Surrogate-model predictions

Ba on Hf's site next to interstitial N in monoclinic HfO2 [P21/c] was studied in estimated HSE06 (remark: shallow levels aren't counted), where its acceptor ionization energy (0/-1) equals 2.4 eV.